Zr₁₂B₅C₇N₈ in C2/m by ML-r2SCAN → bulk modulus 254 GPa
CeTlPo₂ in R3̄m by ML-r2SCAN+rVV10 → effective mass of holes 1.65 m_0
V₂Rh₃In in C2 by ML-r2SCAN → estimated Eg 0.00 eV
amorphous Si53B39H8 at 2.355 g/cm³ by ML-r2SCAN+rVV10 (remark: a learned potential made the glass) → Young's modulus 145 GPa
ordered In₀.₅Ga₀.₅N in I4̄2d, Bi(In) by ML-DD-RSH-CAM (remark: further charges may be stable) → (1-/0) level relative to the valence band maximum 2.29 eV
P4/mmm FePt(001) on I-4 InPS4(100) by ML-r2SCAN+rVV10 with HSE06 band edges (remark: this method failed a lab check) → Schottky barrier height for electrons 2.01 eV
Al₄Zn₃Si₃As₈P₂(010) slab in P1̄ by ML-r2SCAN → specific surface energy 0.78 J/m^2
Nd₃Sc₅O₁₂ in Ia3̄d, at 300 K by ML-r2SCAN → lattice thermal conductivity without isotope scattering 3.3 W/(m K)
Zr₄Co₃Pt(110) slab in Im3̄m by ML-r2SCAN → specific surface energy 1.83 J/m^2
PdSi₆₄ in P4̄3m, Znᵢ by an ML model of the study of a defect (r2SCAN, against HSE06's band edges) (remark: further charges may be stable) → defect formation energy E_f (EF at midgap, most favorable chemical potentials) 2.34 eV
CaCuP in P6₃/mmc, Li(Ca), in the growth that favours it most by ML-r2SCAN with HSE06 band edges (remark: further charges may be stable) → formation energy with the Fermi level at midgap -0.22 eV
crystalline FeZr on amorphous HfO2 with 7 O/nm² between them by ML-r2SCAN (remark: a learned potential made the glass; this method failed a lab check) → EWF 3.69 eV